Estimated by a model fitted to DFT

When V_Si-mediated Te_Si diffusion in orthorhombic NiSi (Pnma) is calculated with estimated r2SCAN, the migration barrier is 1.84 eV.